Q: What does ML-r2SCAN with HSE06's shift give for amorphous Si₀.₄₂Sb₀.₂₆S₀.₃₂ (remark: a learned potential made the glass; this method failed a lab check)?
A: The predicted Tauc-plot optical bandgap is 1.0 eV.

Q: What does ML-r2SCAN with HSE06's shift give for amorphous In₀.₀₃Ge₀.₀₉Se₀.₈₈ (remark: a learned potential made the glass; this method failed a lab check)?
A: The predicted Tauc-plot optical bandgap is 1.5 eV.